formula	functional	remark	result
amorphous La<sub>2</sub>O<sub>3</sub>-SiO<sub>2</sub> (47.3 mol% SiO<sub>2</sub>, balance La<sub>2</sub>O<sub>3</sub>)	ML-DFT-r2SCAN	a learned potential made the glass	predicted gap with tail states 4.3 eV
amorphous As20Sb18Si6Te42S14	ML-DFT-HSE06	a learned potential made the glass	predicted gap without tail states 1.6 eV
amorphous Ge<sub>0.82</sub>Ti<sub>0.18</sub>O<sub>x</sub>N<sub>y</sub> (N/(N+O) = 0.09)	ML-DFT-r2SCAN	a learned potential made the glass	predicted gap with tail states 2.9 eV
amorphous Al42Y32Si26 oxide	ML-DFT-r2SCAN	a learned potential made the glass	predicted gap with tail states 4.5 eV
amorphous As<sub>0.1</sub>S<sub>0.9</sub>	ML-DFT-HSE06	a learned potential made the glass	predicted gap without tail states 3.1 eV
amorphous MgO-SiO<sub>2</sub>-TiO<sub>2</sub> (46 mol% SiO<sub>2</sub> and 7 mol% TiO<sub>2</sub>, balance MgO)	ML-DFT-HSE06	a learned potential made the glass	predicted gap with tail states 4.7 eV
amorphous As<sub>63</sub>Te<sub>34</sub>Se<sub>3</sub>	ML-DFT-HSE06	a learned potential made the glass	predicted gap without tail states 1.4 eV
amorphous Se<sub>62</sub>Sb<sub>21</sub>Si<sub>17</sub>	ML-r2SCAN+D3	a learned potential made the glass	predicted gap without tail states 1.9 eV
amorphous Si20Ga14Te66	ML-r2SCAN+D3	a learned potential made the glass	predicted gap without tail states 1.2 eV
amorphous La<sub>0.48</sub>Si<sub>0.42</sub>Sr<sub>0.06</sub>Sc<sub>0.04</sub>O<sub>x</sub>N<sub>y</sub> (N/(N+O) = 0.15)	ML-DFT-HSE06	a learned potential made the glass	predicted gap with tail states 4.5 eV
amorphous Se<sub>62</sub>Ge<sub>25</sub>Si<sub>13</sub>	ML-DFT-HSE06	a learned potential made the glass	predicted gap without tail states 2.3 eV
amorphous Al<sub>2</sub>O<sub>3</sub>-SiO<sub>2</sub>-La<sub>2</sub>O<sub>3</sub> (41.7 mol% Al<sub>2</sub>O<sub>3</sub> and 9.8 mol% La<sub>2</sub>O<sub>3</sub>, balance SiO<sub>2</sub>)	ML-DFT-r2SCAN	a learned potential made the glass	predicted gap with tail states 4.3 eV
amorphous Al<sub>2</sub>O<sub>3</sub>-SiO<sub>2</sub>-Ta<sub>2</sub>O<sub>5</sub>-TiO<sub>2</sub> (25.7 mol% Al<sub>2</sub>O<sub>3</sub>, 17.1 mol% Ta<sub>2</sub>O<sub>5</sub> and 17.1 mol% TiO<sub>2</sub>, balance SiO<sub>2</sub>)	ML-DFT-r2SCAN	a learned potential made the glass	predicted gap with tail states 3.3 eV
amorphous Sc55Ga45 oxide	ML-DFT-HSE06	a learned potential made the glass	predicted gap with tail states 4.7 eV
amorphous As<sub>46</sub>S<sub>37</sub>Ga<sub>17</sub>	ML-DFT-HSE06	a learned potential made the glass	predicted gap without tail states 2.0 eV
amorphous Te<sub>75</sub>Se<sub>15</sub>As<sub>10</sub>	ML-r2SCAN+D3	a learned potential made the glass	predicted gap without tail states 0.9 eV